Approximate values from a learned model for materials that may not exist (not simulated directly)

At the ML-r²SCAN level, Ti and Zn on each other's sites in ZnTi2O2(PO4)2 (Fdd2) (charge: 0) shows an energy required to interchange two atoms on nearby lattice sites of 1.03 eV.
At the ML-r2SCAN with hybrid band edges level, amorphous B0.6Si0.4O1.7 deposited on GaN (remark: a learned potential made the glass; this method failed a lab check) shows a ΔE_c (insulator relative to the semiconductor) of 4.54 eV.
According to ML-r²SCAN, the (310) surface of CaB2C2 (P4/mbm) has a surface energy per unit area of 1.58 J m-2.
At the ML-r2SCAN+rVV10 with HSE06 band edges level, Pnnm NiSb2(010) on F-43m InAs(111)A (remark: this method failed a lab check) shows an electron injection barrier of -0.10 eV.
According to ML-r2SCAN with HSE06 band edges, an YIn3 contact to InAs (110) (remark: this method failed a lab check) has an electron injection barrier of -0.59 eV.
At the ML-PBEsol+U level, NdOCl (P4/nmm) shows an ion-clamped dielectric constant of 4.20.
According to ML-r²SCAN, amorphous Ir62Al34Y4 oxynitride with 26% N (remark: a learned potential made the glass) has a formation energy per atom (ΔE_f) of -1.85 eV atom⁻¹.
At the ML-r²SCAN level, CsLa2Te2IrS3 (R-3m) shows an ε_elec from r2SCAN of 7.20.
At the ML model of the study of a defect (r2SCAN+rVV10, against HSE06's band edges, with one trapped carrier's self-interaction removed) level, Ag on Cd's site in MgCdTe2 (P-4m2) (remark: further charges may be stable) shows a formation energy of the defect with the Fermi level at mid-gap, under growth conditions that favour it of 0.30 eV.
According to ML-r²SCAN, amorphous As58La42 oxide (remark: a learned potential made the glass) has a formation energy per atom (ΔE_f) of -2.64 eV atom⁻¹.
According to ML-r²SCAN, CsAlSe2 (I-42d) has a shear modulus μ of 11.9 GPa.
According to ML-r2SCAN+rVV10, TaV3O10 (P4/n) has an E_f of -2.65 eV atom⁻¹.
At the ML-r2SCAN+rVV10 with HSE06 band edges level, Fm-3m NdN (100)/P42/mnm SnO2 (101) (remark: 4f levels left out) shows a band offset VBM(film) − VBM(substrate) of 2.84 eV.
According to ML-r2SCAN with HSE06 band edges, ScAl3 on ZnTe(110) (remark: this method failed a lab check) has an electron injection barrier of 0.96 eV.
According to an ML model of the study of adsorption in HSE06 (starting from r2SCAN+rVV10's structures), the (11-20) surface plane of GeSiAs2 (R3m) has an E_ad of O using HSE06 of -0.09 eV.
According to ML-HSE06, LiAlSi2As4 (I-4) has an estimated band gap E_g of 1.70 eV.